ML-r2SCAN+rVV10 predicts that the (310) surface of Ba2TaN3 [C2/c] has an ionization potential (IP) of 2.60 eV. ML-r2SCAN predicts that the (100) surface of In2ZrS3 [P21/m] has an ionization potential (IP) of 4.82 eV.